Surrogate-model predictions

[estimated HSE06] hexagonal GaN, (Ge_Ga–Mo_Ga) defect complex: Eb (positive means attraction) for neutral defects = 0.06 eV
[surrogate HSE06] monoclinic HfO2, (In_Hf–Na_i) defect complex: Eb (positive means attraction) for neutral defects = 5.45 eV
[estimated HSE06] monoclinic ZrO2 in P21/c, #14, (Ge_Zr–Cu_i) defect complex: Eb (positive means attraction) for EF at the CBM = 0.3 eV
[ML-HSE06] quartz (SiO2) in P3221, #154, (Sn_Si–Cr_i) defect complex: Eb (positive means attraction) for neutral defects = 1.58 eV
[ML-predicted HSE06] HfSiO4 in I41/amd, #141, (Ba_Hf–Y_Hf) defect complex: Eb (positive means attraction) for Ba_Hf′ + Y_Hf′ -> (Ba_Hf-Y_Hf)′′ = -0.24 eV
[ML-estimated HSE06] zinc-blende InP, (C_P–Na_i) defect complex: Eb (positive means attraction) for EF at midgap = 0.39 eV
[surrogate HSE06] diamond-cubic Ge, (As_Ge–Be_i) defect complex: Eb (positive means attraction) for neutral defects = 0.42 eV
[ML-predicted HSE06] CaF2 in Fm-3m, #225, (B_Ca–La_Ca) defect complex: Eb (positive means attraction) for B_Ca•• + La_Ca• -> (B_Ca-La_Ca)••• = -0.3 eV
[ML-predicted HSE06] ZnGaInO4 in P2/m, #10, (La_Zn–Sr_In) defect complex, atomically ordered alloy: Eb (positive means attraction) for EF at the CBM = 0.34 eV
[ML-estimated HSE06] 2H-MoS2 in P63/mmc, #194, (Ba_Mo–W_Mo) defect complex: Eb (positive means attraction) for EF at the CBM = 0 eV
[ML-HSE06] β-Ga2O3 in C2/m, #12, (Zr_Ga–Li_i) defect complex: Eb (positive means attraction) for Zr_Ga• + Li_i• -> (Zr_Ga-Li_i)•• = -0.39 eV
[ML-predicted HSE06] 4H-SiC, (B_C–S_Si) defect complex: Eb (positive means attraction) for B_C′ + S_Si• -> (B_C-S_Si)× = 1.56 eV
[surrogate HSE06] corundum (Al2O3), (Cd_Al–Mo_Al) defect complex: Eb (positive means attraction) for Cd_Al′ + Mo_Al••• -> (Cd_Al-Mo_Al)•• = 1.46 eV
[ML-estimated HSE06] cubic Sc2O3, (I_O–Si_Sc) defect complex: Eb (positive means attraction) for EF at midgap = 0.91 eV
[ML-estimated HSE06] wurtzite ZnO, (In_Zn–Mn_i) defect complex: Eb (positive means attraction) for EF at the VBM = -1.75 eV
[ML-estimated HSE06] zinc-blende AlAs, (Ta_Al–K_i) defect complex: Eb (positive means attraction) for Ta_Al• + K_i• -> (Ta_Al-K_i)•• = -0.18 eV
[estimated HSE06] rhombohedral perovskite AlLaO3, (C_O–La_i) defect complex: Eb (positive means attraction) for C_O′′ + La_i••• -> (C_O-La_i)• = 2.26 eV
[ML-predicted HSE06] 2H-WSe2 in P63/mmc, #194, (Ca_W–Nb_W) defect complex: Eb (positive means attraction) for Ca_W× + Nb_W′ -> (Ca_W-Nb_W)′ = 0.26 eV
[ML-estimated HSE06] hexagonal La2O3 in P-3m1, C on La's site next to Nb on La's site: Eb (positive means attraction) for C_La′′′′ + Nb_La× -> (C_La-Nb_La)′′′′ = 1.41 eV
[ML-estimated HSE06] tetragonal SnO, (Sr_Sn–N_i) defect complex: Eb (positive means attraction) for Sr_Sn× + N_i• -> (Sr_Sn-N_i)• = 0.28 eV
[ML-estimated HSE06] sinoite (Si2N2O), (Li_Si–K_i) defect complex: Eb (positive means attraction) for neutral defects = 6.76 eV
[ML-estimated HSE06] diamond cubic Si in Fd-3m, Al on Si's site next to interstitial Na: Eb (positive means attraction) for neutral defects = 1.71 eV
[ML-HSE06] zinc-blende CdTe in F-43m, P on Te's site next to interstitial Ni: Eb (positive means attraction) for P_Te′ + Ni_i• -> (P_Te-Ni_i)× = 0.62 eV
[estimated HSE06] bixbyite In2O3 in Ia-3, Ag on In's site next to Cl on O's site: Eb (positive means attraction) for Ag_In′′ + Cl_O• -> (Ag_In-Cl_O)′ = 1.43 eV